# A fitted model's guesses (not first-principles results)

Cs2KInH6 (Fm-3m) / ML-r²SCAN / hole effective mass 1.05 m_e
Ca3PCl3 (P-3m1) / ML-HSE06 with spin-orbit coupling where it matters, averaged at 300 K, over all directions / average effective mass of holes with the HSE06 hybrid functional 1.37 m_e
RbCeBr5 (rubidium cerium bromide) (C2/c) / ML-r2SCAN+rVV10 / hole effective mass 4.2 m_e
HfNa4Si4GeO14 (R-3) / ML-r²SCAN / hole effective mass 7.7 m_e
GaMg2SbO6 (R3) / ML-r2SCAN+rVV10 / hole effective mass 4.0 m_e
CsNaCu2S2 (cesium sodium copper sulfide) (C2/m) / ML-r2SCAN+rVV10 / hole effective mass 1.03 m_e
Cd3Al2P4 (cadmium aluminum phosphide) (C2/c) / ML-HSE06 with spin-orbit coupling where it matters, averaged at 300 K, over all directions / average effective mass of holes with the HSE06 hybrid functional 0.45 m_e
TaYO4 (tantalum yttrium oxide) (I41/amd) / ML-r²SCAN / hole effective mass 2.46 m_e
CrBrF (P3m1) / ML-r2SCAN+U+rVV10 / hole effective mass 4.1 m_e
In2ThFr2Se3S3 (P2) / ML-r²SCAN / hole effective mass 1.68 m_e
C15H9I3N2O2 (P1) / ML-r2SCAN+rVV10 / hole effective mass 4.9 m_e
AmFr3As2O6 (C2/c) / ML-r²SCAN / hole effective mass 15.8 m_e
RbZnFeF6 (rubidium zinc iron fluoride) (P312) / ML-r2SCAN+U / hole effective mass 24.8 m_e
NaTlNpTe3 (sodium thallium neptunium telluride) (P21/m) / ML-HSE06 with spin-orbit coupling where it matters, averaged at 300 K, over all directions / average effective mass of holes with the HSE06 hybrid functional 1.00 m_e
Rb2Mg3SiAs4 (C222) / ML-r2SCAN+rVV10 / hole effective mass 0.85 m_e
RbKLa2Cl8 (rubidium potassium lanthanum chloride) (P2/c) / ML-r2SCAN+rVV10 / hole effective mass 7.5 m_e